Properties predicted by machine learning for real and hypothetical materials (not first-principles results).

MoNiO<sub>6</sub>Sc<sub>2</sub> in #1 by ML-r²SCAN+U => d ln μ/d ln V of the magnetic moment μ 0.14
YbMn2Bi2 in I4/mmm by ML-DFT-r2SCAN => d ln μ/d ln V of the magnetic moment μ 0.26
AlMnZn in #51 by ML-DFT-r2SCAN => d ln μ/d ln V of the magnetic moment μ 0.95
AlCeLaMn<sub>2</sub>Si<sub>2</sub> in #8 by ML-DFT-r2SCAN => d ln μ/d ln V of the magnetic moment μ 0.68
Hf2Zr8CrCo4Rh3 in P4/mmm by ML-DFT-r2SCAN => d ln μ/d ln V of the magnetic moment μ 2.04
V2MoSn in Fm-3m by ML-DFT-r2SCAN => d ln μ/d ln V of the magnetic moment μ 5.57
FeSc2O6 in C2/c by ML-r²SCAN+U+rVV10 => d ln μ/d ln V of the magnetic moment μ 0.20
Al<sub>2</sub>NiO<sub>6</sub>Rh in #14 by ML-r²SCAN+U => d ln μ/d ln V of the magnetic moment μ 0.65
CoFe<sub>6</sub>Ni<sub>6</sub>PrPt<sub>6</sub> in #13 by ML-DFT-r2SCAN (remark: 4f moments left out) => d ln μ/d ln V of the magnetic moment μ 0.49
LaSn2Co9 in R-3m by ML-DFT-r2SCAN => d ln μ/d ln V of the magnetic moment μ 0.78
MnN<sub>6</sub>O<sub>12</sub>PbTl<sub>2</sub> in #69 by ML-DFT-r2SCAN => d ln μ/d ln V of the magnetic moment μ 0.02
Gd<sub>2</sub>IY<sub>2</sub> in #194 by ML-DFT-r2SCAN => d ln μ/d ln V of the magnetic moment μ 0.14
CrK<sub>4</sub>O<sub>4</sub> in #2 by ML-r²SCAN+U => d ln μ/d ln V of the magnetic moment μ 0.05
As<sub>4</sub>GaIr in #10 by ML-DFT-r2SCAN => d ln μ/d ln V of the magnetic moment μ 1.21
Be5V3O12F in P63/m by ML-r²SCAN+U => d ln μ/d ln V of the magnetic moment μ 0.19
BeCu<sub>5</sub>Ga<sub>3</sub>Hf<sub>4</sub> in #71 by ML-DFT-r2SCAN => d ln μ/d ln V of the magnetic moment μ 0.72
NaFeOS in P4/nmm by ML-DFT-r2SCAN => d ln μ/d ln V of the magnetic moment μ 0.16
CoVW<sub>4</sub> in #12 by ML-DFT-r2SCAN => d ln μ/d ln V of the magnetic moment μ 3.93
Al<sub>2</sub>IrO<sub>5</sub> in #14 by ML-r²SCAN+U => d ln μ/d ln V of the magnetic moment μ 1.00
AlMnNbO<sub>6</sub> in #2 by ML-r²SCAN+U => d ln μ/d ln V of the magnetic moment μ 0.48
Fe<sub>5</sub>IrMn<sub>2</sub> in #38 by ML-DFT-r2SCAN => d ln μ/d ln V of the magnetic moment μ 0.74
Ca<sub>2</sub>Fe<sub>2</sub>MoO<sub>11</sub>Sc<sub>2</sub> in #91 by ML-r²SCAN+U => d ln μ/d ln V of the magnetic moment μ 0.06
Tb2VIr in P4/mmm by ML-DFT-r2SCAN (remark: 4f moments left out) => d ln μ/d ln V of the magnetic moment μ 0.87
B<sub>4</sub>Cr<sub>3</sub>Si in #6 by ML-DFT-r2SCAN => d ln μ/d ln V of the magnetic moment μ 3.66